Estimated by a model fitted to DFT

ML-HSE06 predicts that the Pd_Si-Mn_i pair in silicon has a neutral-state association energy of 1.56 eV.

ML-HSE06 gives Nb on Ga's site next to interstitial H in β-Ga2O3 a E_B (neutral) of 0.12 eV.

ML-estimated HSE06 gives a complex of C substituting for Al and the Ti_Al substitutional defect at nearest-neighbour separation in wurtzite AlN (P63mc) (remark: shallow levels aren't counted) a 0/-1 ionization level above the VBM of 4.03 eV.

ML-estimated HSE06 predicts that substitutional F on the C site and the Zn_C substitutional defect side by side in cubic diamond (C) (remark: shallow levels aren't counted) has a ε(-2/-3) referenced to the valence band edge of 5.05 eV.

surrogate HSE06 gives Co_i(+1) in rutile GeO2 a diffusion barrier of 0.55 eV.

ML-estimated HSE06 predicts that La on the Si sublattice as a nearest neighbour of a single B atom replacing Si in β-Si3N4 (remark: shallow levels aren't counted) has a thermodynamic -1/-2 level above the valence band of 2.37 eV.

surrogate HSE06 gives the nearest-neighbour configuration of P on the Ge sublattice and a single Na interstitial in diamond-cubic Ge a binding energy in the neutral charge state of 0.09 eV.

surrogate HSE06 predicts that a single H interstitial and a single As atom replacing N side by side in cubic BN has a binding energy of the pair in charge state -1 of 0.39 eV.

ML-HSE06 gives As on N's site next to interstitial Cu in wurtzite GaN a binding energy evaluated at the valence band's top of -0.02 eV.

ML-HSE06 predicts that the Ca_W substitutional defect and a vacant W site side by side in bulk 2H-WS2 has an energy lowering upon pairing, Ca_W(-1) + v_W(-1) → Ca_W–v_W(-2) of 1.67 eV.

ML-estimated HSE06 predicts that a Cl atom occupying an O site paired with a Co interstitial in monoclinic ZrO2 has a pair binding energy for a Fermi level at mid-gap of -0.1 eV.

surrogate HSE06 predicts that the 1NN complex of a single Bi atom replacing C with the N_i defect in 4H-SiC (remark: shallow levels aren't counted) has a ε(+1/0) − E_V of 1.26 eV.

surrogate r2SCAN predicts that vacancy-mediated S diffusion in Y2O3 (Ia-3) (bixbyite, on O's site, paired with a vacancy of O, charge -2) has an energy barrier for diffusion (excluding formation) of 3.13 eV.

surrogate r2SCAN gives the +4 state of interstitially diffusing Mn in HfZrO4 (Pc) (ordered ferroelectric) a kinetic barrier to long-range diffusion of 2.49 eV.

surrogate HSE06 predicts that Fe on In's site next to S on As's site in CuAu-I ordered InGaAs2 (an ordered alloy) has a neutral-state association energy of 0.8 eV.

surrogate HSE06 predicts that a Nb atom occupying a Zn site next to S at an O site in wurtzite ZnO has a binding energy of the complex formed via Nb_Zn(+2) + S_O(0) → Nb_Zn–S_O(+2) of -0.03 eV.